Estimated by a model fitted to DFT

{"compound": "θ-aluminium oxide", "system": "pair made of an interstitial F atom and Ge on the Al site", "method": "ML-HSE06 hybrid DFT", "binding energy Eb (positive means attraction) for neutral pair from neutral constituents [eV]": 4.74}
{"compound": "3C-carborundum", "system": "pair made of Sn on the C site and Be on the Si site", "method": "surrogate HSE06 hybrid DFT", "binding energy Eb (positive means attraction) for neutral pair from neutral constituents [eV]": 3.28}
{"compound": "diamond-cubic germanium", "space_group": "Fd-3m", "system": "pair made of an interstitial N atom and a substitutional Al atom", "method": "ML-HSE06 hybrid DFT", "binding energy Eb (positive means attraction) for Al_Ge′ + N_i^{•} ⇌ (Al_Ge–N_i)^{×} [eV]": 1.06}
{"compound": "zircon (ZrSiO4)", "system": "pair made of N on the O site and Ba on the Si site", "method": "surrogate HSE06 hybrid DFT", "binding energy Eb (positive means attraction) for Ba_Si′ + N_O^{×} ⇌ (Ba_Si–N_O)′ [eV]": 1.52}
{"compound": "baddeleyite (zirconium oxide)", "system": "pair made of an interstitial Fe atom and P on the Zr site", "method": "surrogate HSE06 hybrid DFT", "binding energy Eb (positive means attraction) for P_Zr^{•} + Fe_i^{•} ⇌ (P_Zr–Fe_i)^{••} [eV]": 0.68}
{"compound": "hexagonal boron nitride", "system": "pair made of an interstitial Li atom and Al on the B site", "method": "estimated HSE06 hybrid DFT", "binding energy Eb (positive means attraction) for Al_B^{×} + Li_i^{•} ⇌ (Al_B–Li_i)^{•} [eV]": 0.54}
{"compound": "CuAu-I ordered InGaAs2", "space_group": "P-4m2", "system": "Hf on In's site next to W on Ga's site, an ordered alloy", "method": "estimated HSE06 hybrid DFT", "binding energy Eb (positive means attraction) for p-type limit, EF = Ev [eV]": -0.46}
{"compound": "monoclinic HfO2", "space_group": "P21/c", "system": "W on Hf's site next to W on Hf's site", "method": "estimated HSE06 hybrid DFT", "binding energy Eb (positive means attraction) for W_Hf^{•} + W_Hf^{••} ⇌ (W_Hf–W_Hf)^{•••} [eV]": -0.14}
{"compound": "2H-WSe2", "space_group": "P63/mmc", "system": "Zr on W's site next to interstitial Cr", "method": "ML-estimated HSE06 hybrid DFT", "binding energy Eb (positive means attraction) for neutral pair from neutral constituents [eV]": 3.37}
{"compound": "bixbyite indium sesquioxide", "system": "pair made of Y on the In site and Hf on the In site", "method": "estimated HSE06 hybrid DFT", "binding energy Eb (positive means attraction) for Hf_In^{•} + Y_In^{×} ⇌ (Hf_In–Y_In)^{•} [eV]": 0.07}
{"compound": "sinoite (disilicon dinitride oxide)", "system": "pair made of Ti on the Si site and a N-on-O antisite defect", "method": "ML-HSE06 hybrid DFT", "binding energy Eb (positive means attraction) for N_O^{•} + Ti_Si^{×} + h⁺ ⇌ (N_O–Ti_Si)^{••} [eV]": 0.64}
{"compound": "carbon", "space_group": "Fd-3m", "system": "pair made of an interstitial Na atom and an interstitial Cl atom", "method": "ML-predicted HSE06 hybrid DFT", "binding energy Eb (positive means attraction) for p-type limit, EF = Ev [eV]": -0.35}
{"compound": "zinc blende ZnSe", "system": "pair made of an interstitial Na atom and Ga on the Zn site", "method": "estimated HSE06 hybrid DFT", "binding energy Eb (positive means attraction) for p-type limit, EF = Ev [eV]": -0.33}
{"compound": "zinc blende SiGe", "space_group": "F-43m", "system": "pair made of vanadium on the Si site and Sb on the Si site, chemically ordered alloy", "method": "ML-estimated HSE06 hybrid DFT", "binding energy Eb (positive means attraction) for n-type limit, EF = Ec [eV]": 0.37}
{"compound": "wurtzite aluminium nitride", "space_group": "P6_3mc", "system": "pair made of interstitial N and As on the Al site", "method": "surrogate HSE06 hybrid DFT", "binding energy Eb (positive means attraction) for As_Al^{••} + N_i^{•} ⇌ (As_Al–N_i)^{•••} [eV]": -1.42}
{"compound": "diamond cubic Si", "space_group": "Fd-3m", "system": "Ag on Si's site next to interstitial Na", "method": "surrogate HSE06 hybrid DFT", "binding energy Eb (positive means attraction) for Ag_Si^{×} + Na_i^{•} ⇌ (Ag_Si–Na_i)^{•} [eV]": 0.37}
{"compound": "zincite (zinc monoxide)", "system": "pair made of Ba on the Zn site and Al on the Zn site", "method": "ML-predicted HSE06 hybrid DFT", "binding energy Eb (positive means attraction) for neutral pair from neutral constituents [eV]": 0.14}
{"compound": "alpha-quartz SiO2", "space_group": "P3221", "system": "O on Si's site next to a vacancy of O", "method": "estimated HSE06 hybrid DFT", "binding energy Eb (positive means attraction) for O_Si′′ + V_O^{×} ⇌ (O_Si–V_O)′′ [eV]": 2.13}
{"compound": "hexagonal gallium mononitride", "system": "pair made of an interstitial Cr atom and Li on the Ga site", "method": "estimated HSE06 hybrid DFT", "binding energy Eb (positive means attraction) for Li_Ga′ + Cr_i^{••} ⇌ (Li_Ga–Cr_i)^{•} [eV]": 3.63}
{"compound": "2H-WS2", "space_group": "P63/mmc", "system": "Sc on W's site next to Ta on W's site", "method": "ML-HSE06 hybrid DFT", "binding energy Eb (positive means attraction) for neutral pair from neutral constituents [eV]": -0.17}
{"compound": "A-lanthanum(III) oxide", "system": "pair made of Sr on the La site and In on the La site", "method": "surrogate HSE06 hybrid DFT", "binding energy Eb (positive means attraction) for In_La^{×} + Sr_La^{•} ⇌ (In_La–Sr_La)^{•} [eV]": 0.53}
{"compound": "periclase (magnesium monoxide)", "system": "pair made of Se on the O site and N on the O site", "method": "ML-predicted HSE06 hybrid DFT", "binding energy Eb (positive means attraction) for n-type limit, EF = Ec [eV]": 0.03}
{"compound": "zinc blende gallium monophosphide", "space_group": "F-43m", "system": "pair made of an interstitial vanadium atom and Sc on the Ga site", "method": "ML-predicted HSE06 hybrid DFT", "binding energy Eb (positive means attraction) for EF = Ev + Eg/2 [eV]": 0.31}
{"compound": "rutile germanium oxide", "system": "pair made of Zn on the Ge site and Mn on the Ge site", "method": "ML-HSE06 hybrid DFT", "binding energy Eb (positive means attraction) for Mn_Ge^{••} + Zn_Ge^{×} ⇌ (Mn_Ge–Zn_Ge)^{••} [eV]": 0.64}
{"compound": "wurtzite beryllium monoxide", "system": "pair made of an interstitial K atom and In on the Be site", "method": "ML-predicted HSE06 hybrid DFT", "binding energy Eb (positive means attraction) for neutral pair from neutral constituents [eV]": 3.28}
{"compound": "ZB indium monophosphide", "system": "pair made of an interstitial Cu atom and As on the In site", "method": "ML-predicted HSE06 hybrid DFT", "binding energy Eb (positive means attraction) for neutral pair from neutral constituents [eV]": 0.53}
{"compound": "HfZrO4", "space_group": "Pc", "system": "W on Hf's site next to a vacancy of O, an ordered alloy", "method": "surrogate HSE06 hybrid DFT", "binding energy Eb (positive means attraction) for W_Hf^{×} + V_O^{••} ⇌ (W_Hf–V_O)^{••} [eV]": 0.44}
{"compound": "cubic gallium monoarsenide", "system": "pair made of an interstitial Na atom and a Ga monovacancy", "method": "ML-predicted HSE06 hybrid DFT", "binding energy Eb (positive means attraction) for V_Ga′ + Na_i^{•} ⇌ (V_Ga–Na_i)^{×} [eV]": 0.64}
{"compound": "α-tin(II) oxide", "system": "pair made of Y on the Sn site and Ta on the Sn site", "method": "ML-HSE06 hybrid DFT", "binding energy Eb (positive means attraction) for Ta_Sn^{•} + Y_Sn^{•} ⇌ (Ta_Sn–Y_Sn)^{••} [eV]": -0.16}
{"compound": "β-trisilicon tetranitride", "system": "pair made of interstitial N and Se on the N site", "method": "ML-predicted HSE06 hybrid DFT", "binding energy Eb (positive means attraction) for Se_N^{•} + N_i^{×} ⇌ (Se_N–N_i)^{•} [eV]": -0.23}
{"compound": "zinc blende cadmium(II) telluride", "space_group": "F-43m", "system": "pair made of Sb on the Cd site and P on the Cd site", "method": "surrogate HSE06 hybrid DFT", "binding energy Eb (positive means attraction) for P_Cd^{•} + Sb_Cd^{•} ⇌ (P_Cd–Sb_Cd)^{••} [eV]": -0.04}
{"compound": "zinc-blende ZnS", "space_group": "F-43m", "system": "Al on Zn's site next to Ba on Zn's site", "method": "ML-predicted HSE06 hybrid DFT", "binding energy Eb (positive means attraction) for Al_Zn^{•} + Ba_Zn^{×} ⇌ (Al_Zn–Ba_Zn)^{•} [eV]": 0.15}